ML estimates for real and hypothetical materials:

ML-r²SCAN run on Ru₅CrTa₂B₂ (space group P4/mbm) finished: plasma frequency = 2.77 eV
ML-r²SCAN run on CdNiSb4 (space group I4/mcm) finished: bulk modulus B = 64 GPa
ML-r2SCAN+U and HSE06 run on ScSiO2N (space group C2/m) finished: ε_∞ = 3.98
ML-r²SCAN run on Pu₂In₄P₂Pd₂Au₇ (101̄0) (space group P6₃/mmc) finished: surface energy per unit area = 0.90 J/m2
ML-r2SCAN with HSE06 band edges run on CdCu₂GeTe₂S₂ (space group C2), Ga_Cu center, in the growth environment that most promotes this defect (remark: further charges may be stable) finished: energy of defect formation with the Fermi level at the gap centre = 1.45 eV
ML-r2SCAN with HSE06 band edges run on ordered Mg₀.₇₅Cd₀.₂₅Be₄Te₅ (space group P1̄), V_Te center (remark: further charges may be stable) finished: ε(0/-1) − E_v = 1.99 eV
ML-r²SCAN run on Pd₃Sr₂Si₃ (space group Immm) finished: plasma frequency = 3.85 eV
ML-r2SCAN with HSE06 band edges run on Ag₄Rb₂S₃ (space group C2/m), Sb_Ag center (remark: further charges may be stable) finished: ε(+1/0) − E_v = 0.55 eV
an ML model of the study of adsorption in HSE06+D4 (starting from r2SCAN's structures) run on Zn₅Rh₉La₄ (0001) (space group R3̄m) finished: energy of adsorption of hydrogen from D4-corrected HSE06 = -0.95 eV
ML-r²SCAN run on PtCs₂Te₂ (151) (space group Cmmm), from the bulk band edges finished: IP = 3.41 eV
ML-r2SCAN+rVV10 run on TiAl(101)/W₂B(101) stack (remark: this method failed a lab check) finished: interfacial work of separation = 4.62 J/m2
ML-r2SCAN+rVV10 run on BeMgCuTe₃ (space group C2/m) finished: ΔE_f = -0.40 eV/atom